Predictions of a model fitted to DFT for possibly hypothetical materials (not calculations):

NbVFe<sub>2</sub> in P4/mmm, No. 123 / ML-r2SCAN meta-GGA / plasma frequency: 5.1 eV
Zn5InSc in C2/c / ML-r2SCAN meta-GGA / plasma frequency: 4.7 eV
La<sub>6</sub>Co<sub>3</sub>Te in P2<sub>1</sub>/m, No. 11 / ML-r2SCAN meta-GGA / plasma frequency: 1.5 eV
ordered Mg<sub>1.5</sub>Zn<sub>1.5</sub>Co in P-62m, No. 189 / ML-r2SCAN meta-GGA / plasma frequency: 4.1 eV
LiScGe in P4/nmm, No. 129 / ML-r2SCAN meta-GGA / plasma frequency: 1.1 eV
InAg<sub>7</sub> in Fm-3m, No. 225 / ML-r2SCAN meta-GGA / plasma frequency: 7.7 eV
Zr5C3As2 in P1 / ML-r2SCAN meta-GGA / plasma frequency: 2.9 eV
NdZnGa in Pnma, No. 62 / ML-r2SCAN meta-GGA / plasma frequency: 2.6 eV